Estimates, from a fitted model

# ML-estimated highest optical phonon frequency [cm⁻¹]; ML-estimated volume per atom [Å³ per atom]; ML-estimated heat of formation [eV/atom]; ML-estimated thermal conductivity [W/m·K]
Co(LiO)2 = 710 9.53 -1.77 4.85
Ge2Ru = 310 15.29 -0.27 6.1
CrMoPO7 = 1200 13.21 -2.25 3.22
Cs2In2I6 = 150 45.3 -1.09 0.355
Ti(NiO2)2 = 740 10.27 -2.13 6.1
Al2NiS4 (Fd-3m) = 480 17.73 -1.14 3.00
Ba2CaGe2O7 = 830 16.41 -2.78 1.94
CoBr = 250 21.9 -0.48 3.02